None of the values below was calculated or measured; each is a machine-learned estimate of what the named method would yield. Some random noise has been added.

Using surrogate HSE06, we find that the neutral complex binding energy for the Ge monovacancy next to Au occupying one Ge site in SiGe, ordered as zinc blende (the real alloy is random) is about 1.3 eV.
For a defect pair in SiGe, ordered as zinc blende (the real alloy is random) with Co occupying one Ge site next to Re at a site normally held by Ge, the binding energy (drop in energy from two distant neutral defects to one neutral pair) at the surrogate HSE06 level of theory is 0.3 eV.
Here the neutral binding energy (referenced to the two isolated neutral defects, positive if pairing is favoured) for a complex of one vanadium atom in place of a host Si atom and an interstitial S atom at nearest-neighbour separation in SiGe, ordered as zinc blende (the real alloy is random) is given by surrogate HSE06 as about 2.0 eV.
In surrogate HSE06, the binding energy of the added interstitial associated with a cluster of three Al substituted next to a vacancy in germanium after capturing a single F interstitial (remark: all defects neutral) is 3.45 eV.
If surrogate HSE06 is used for one Mn atom in an interstitial position held at the Al3V complex in germanium, the resulting trap binding energy (last interstitial only, all species neutral, positive if trapped) is 2.9 eV.
Applied to Fe on the Ge sublattice directly beside interstitial S in SiGe, ordered as zinc blende (the real alloy is random), surrogate HSE06 gives the binding energy (energy released when two neutral defects form a neutral pair) as 1.15 eV.
The surrogate HSE06 data give the pairing energy (isolated neutral defects minus neutral pair, positive if bound) for the W interstitial paired with the Hf_Ge substitutional defect at nearest-neighbour distance in Ge as about 1.6 eV.
Turning to substitutional Au on the Si site next to one Sr atom in place of a host Ge atom in SiGe, ordered as zinc blende (the real alloy is random), the surrogate HSE06 pair dissociation energy (energy needed to split the neutral pair into isolated neutral defects) amounts to about 1.37 eV.
The surrogate HSE06 value of the complex binding energy (sum of the two neutral formation energies minus that of the neutral pair) for an extra Sc atom between lattice sites in the first coordination shell of an interstitial vanadium atom in silicon is 1.2 eV.
As for the O-on-Si substitution paired with S on the Si sublattice at nearest-neighbour distance in silicon, the pair binding strength (energy by which the neutral pair lies below its separate neutral constituents) with surrogate HSE06 comes out at 2.45 eV.
Estimated pairwise binding energy for the nearest-neighbour pair of Cu at a site normally held by Si and Sr at a site normally held by Si in SiGe, ordered as zinc blende (the real alloy is random) (remark: all defects neutral) (surrogate HSE06): 1.0 eV.
Going by surrogate HSE06, the pairing energy (isolated neutral defects minus neutral pair, positive if bound) for silicon containing Y on the Si sublattice and an extra Zr atom between lattice sites as nearest neighbours should be 2.59 eV.
This section concerns the Li_Ge substitutional defect adjacent to the O_Ge substitutional defect in SiGe (remark: all defects neutral), whose defect-pair binding energy in surrogate HSE06 is about 2.2 eV.
The interstitial-to-cluster binding energy for silicon containing the Cr interstitial attached to a vacancy whose nearest neighbours include four Bi (remark: all defects neutral), according to surrogate HSE06, is 0.6 eV.
With exchange and correlation described by surrogate HSE06, the defect binding energy (pair and separate parts all uncharged, positive means bound) for Ag occupying one Si site adjacent to interstitial Mn in SiGe (F-43m) is 1.9 eV.
With surrogate HSE06, the neutral binding energy (referenced to the two isolated neutral defects, positive if pairing is favoured) for the nearest-neighbour pair of an extra Nb atom between lattice sites and the Fe_Ge substitutional defect in SiGe is 2.4 eV.
Within the surrogate HSE06 approximation, the pair stabilization energy (energy saved by combining two neutral defects into a neutral complex) for a defect pair in silicon with the Ba-on-Si substitution next to the In-on-Si substitution takes the value 0.97 eV.
System: the nearest-neighbour configuration of the Al_i defect and the Al_i defect in SiGe, ordered as zinc blende (the real alloy is random); functional: surrogate HSE06; neutral complex binding energy: 0.9 eV.
